Neural-network predictions for materials that may not exist:

ML-HSE06 run on cesium copper magnesium antimonide (Cs2CuMgSb2) (P-4m2) finished: predicted band gap Eg = 0.00 eV